| Crystal | Space group | Method | Remark | Band gap pressure coefficient [meV/GPa] |
|---|---|---|---|---|
| Cs3GaPdCl2F8 | I4/mmm, tetragonal | ML-r²SCAN | - | -14 |
| YN | P2_12_12_1, orthorhombic | ML-r²SCAN | - | -13 |
| Tb(SH)S | P2_1/m, monoclinic | ML-r2SCAN+rVV10 | 4f levels left out | -57 |
| Ba2CaS3 | Immm, orthorhombic | ML-r2SCAN+rVV10 | - | -42 |
| La2SiS4Se | Pbcm | ML-r²SCAN | - | 15 |
| Ge7H12N2Te2 | P-1, triclinic | ML-r2SCAN+rVV10 | - | -136 |
| ZnCa2(CS3)2F2 | P-1, triclinic | ML-r²SCAN | - | -62 |
| RbKWS4 | C2, monoclinic | ML-r2SCAN+rVV10 | - | -82 |
| Na3AlAs2 | Ibam, orthorhombic | ML-r²SCAN | - | 136 |
| Tl2LaP2S7 | I-42d, tetragonal | ML-r2SCAN+rVV10 | - | -69 |
| C11H17ClO | C2 | ML-r2SCAN+rVV10 | - | -67 |
| LaCo3O6 | C2/m, monoclinic | ML-r2SCAN+U | - | 3 |
| BaLa2Se4 | I422 | ML-r2SCAN+rVV10 | - | -28 |
| CaY2IrO6 | P2_1/c, monoclinic | ML-r²SCAN | - | -4 |
| Sr2CdS3 | Immm, orthorhombic | ML-r2SCAN+rVV10 | - | 34 |
| Sr2NBr | R-3m, rhombohedral | ML-r²SCAN | - | -29 |
| Ba4As2S | I-42d, tetragonal | ML-r2SCAN+rVV10 | - | -39 |
| Ca2NiWO6 | P2_1/c, monoclinic | ML-r2SCAN+U | - | -9 |
| NaClO2 | P42/ncm | ML-r2SCAN+rVV10 | - | -29 |
| Ni2SnO4 | Fd-3m | ML-r2SCAN+U | - | 11 |
| TiMnPtAl | I-4m2 | ML-r²SCAN | - | 1 |
| Ca2ZrTcO6 | P2_1/c, monoclinic | ML-r2SCAN+U | - | -2 |
| RaInAlF6 | P312, trigonal | ML-r²SCAN | - | -36 |
| Mg3Mo2O8(TeO3) | P-1, triclinic | ML-r²SCAN | - | -9 |